# Predictions of a model fitted to DFT for possibly hypothetical materials

We ran ML-r2SCAN on a Be3Tl gate electrode on a-ZrO2, with 4.5 interfacial O atoms per nm² (remark: a learned potential made the glass) and found that its work per unit area to separate the interface without relaxation is 3.71 J/m2.

We ran ML-r2SCAN on the (10-14) surface of LiMgHfNbO6 (R3) and found that its surface formation energy is 1.31 J/m2.

When a-HfO2-Al2O3-La2O3 (molar ratio 63:18.5:18.5) is calculated with ML-r2SCAN+rVV10 (remark: a learned potential made the glass), the formation energy per atom (E_form) is -3.63 eV atom⁻¹.

We ran an ML model of a dielectric-dependent hybrid+SOC on the β-(Al0.75In0.25)2O3/β-(Al0.625Ga0.375)2O3 heterojunction, pseudomorphic on β-AlIn0.25Ga0.75O3(−201) (remark: this method failed a lab check) and found that its VBO (β-Al1.5In0.5O3 − β-Al1.25Ga0.75O3) is 0.26 eV.

We ran ML-r2SCAN+rVV10 on Ac4RuC (C2/m) and found that its Drude plasma energy ħΩ_p is 2.43 eV.

When tetragonal In3VY12 (No. 123) is calculated with ML-r2SCAN, the Drude plasma energy ħΩ_p is 1.73 eV.

We ran ML-r2SCAN, quasi-harmonic to first order on Tb3GaTe2 (C2/m) and found that its r²SCAN orientation-averaged coefficient of linear thermal expansion at 300 K is 11.1 10⁻⁶/K.

We ran ML-r2SCAN on paired In-on-Au and Au-on-In antisites in hexagonal In3Au2 (No. 194) (charge: 0) and found that its antisite pair formation energy (nearby sites) is 1.24 eV.

When hexagonal SrCuCO3F2 (No. 176) is calculated with ML-HSE06, the estimated bandgap is 4.11 eV.

We ran ML-r2SCAN+rVV10 on tetragonal InBe2CuS4 (No. 121) and found that its estimated bandgap is 1.96 eV.

When monoclinic FeLaCaAsO6 (No. 4) is calculated with ML-HSE06, on the structure from r2SCAN+U, the ε∞ is 4.22.

When cubic Ir7Sc4O6 (No. 229) is calculated with ML-r2SCAN, the average linear thermal expansivity at T = 300 K is 8.4 10⁻⁶/K.

When a neutral Ge vacancy in Ca3GeSe3S (R3m) (Ge-rich) is calculated with ML-r2SCAN+rVV10, the E_f is 0.83 eV.

When tetragonal IrPt2Ga (No. 123) is calculated with ML-r2SCAN, the elastic shear modulus is 106 GPa.

When the AlAsP (P fraction 0.25)/SiGe (Ge fraction 0.75) heterojunction, pseudomorphic on Ge(001) is calculated with ML-HSE06+SOC (remark: this method failed a lab check), the VBO (AlAs0.75P0.25 − Si0.25Ge0.75) is -1.09 eV.

When rhombohedral CsBiS2O8 (No. 148) is calculated with ML-r2SCAN, the me* is 1.35 m_0.

When orthorhombic RbAs2Cl7 (No. 62) is calculated with ML-r2SCAN, the estimated bandgap is 3.59 eV.

We ran ML-r2SCAN on monoclinic ZrY2O5 (No. 12) and found that its mh is 2.84 m_0.

We ran ML-r2SCAN+rVV10 on monolayer SnSe2 on Pt(110) and found that its energy per unit area to separate the interface into unrelaxed slabs is 2.59 J/m2.

We ran ML-r2SCAN on cubic Zn31PbS32 (No. 215) and found that its ε∞ is 5.57.

We ran ML-r2SCAN on a-Si38P35In27 (remark: a learned potential made the glass) and found that its static k value is 16.9.

We ran ML-HSE06+SOC on the Cd0.3125Mg0.6875S0.8125Se0.1875/AlAs heterojunction, pseudomorphic on InP(001) (remark: this method failed a lab check) and found that its VBO (Cd0.3125Mg0.6875S0.8125Se0.1875 − AlAs) is -1.54 eV.

We ran ML-r2SCAN on tetragonal SnMnTl2S4 (No. 121) and found that its r2SCAN electronic dielectric constant is 7.38.

We ran ML-r2SCAN on tetragonal RuMo4Nb5 (No. 123) and found that its elastic shear modulus is 84 GPa.